Estimates, from a fitted model

For each compound: ML-estimated nanoindentation hardness [gigapascals]; ML-estimated melting point [K]; ML-estimated formation enthalpy per atom [eV atom⁻¹]
Zr$_{2}$Pb$_{3}$O$_{4}$: 4.03 1382 -2.21
FeCoNiGa: 2.97 1329 -0.23
Be3Si6Rh2O18: 14.0 1780 -2.73
Yb$_{0.1}$Pd$_{0.9}$: 1.50 1751 -0.30
SrCrCuS$_{3}$: 2.85 1336 -1.27
LaSc6Cd5Pt3: 4.33 1479 -0.75
GeNdZr: 4.37 2025 -0.81
CuZrGe$_{2}$: 4.19 1438 -0.55
BCo2IrPt5: 4.48 1528 -0.13
Ti$_{0.91}$Mo$_{0.09}$C: 30.9 3081 -0.92
Yb$_{3}$Si$_{2}$: 4.03 1594 -0.72
MnCoNiPt: 2.45 1654 -0.26
LiTe$_{4}$Au: 1.50 869 -0.29
HfRu$_{2}$: 8.1 2343 -0.40
Bi$_{2.89}$Sb$_{0.03}$Pb$_{0.02}$Te$_{1.01}$Se$_{1.73}$S$_{0.32}$ (P-3m1): 0.91 878 -0.28
TaNbTiVPC5: 24.9 2562 -0.66
Lu2Hf2O7: 13.7 2651 -3.80
BaFeAgS$_{3}$ (Pnma): 1.71 1275 -1.12
Ti$_{0.4}$Hf$_{0.6}$C: 27.5 3619 -1.03
BeFeCoCu: 4.58 1304 -0.09
Ga$_{1.2}$Pd$_{0.8}$: 6.4 1100 -0.62
Cu$_{1.1}$Pt$_{0.83}$Pd$_{0.14}$In$_{0.6402}$Bi$_{0.3298}$S$_{2.96}$ (P2$_{1}$2$_{1}$2$_{1}$): 2.21 1111 -0.49
La$_{2}$Ir$_{2}$O$_{7}$: 9.8 1832 -2.30
Ta$_{2}$WTi$_{2}$: 4.46 2242 -0.07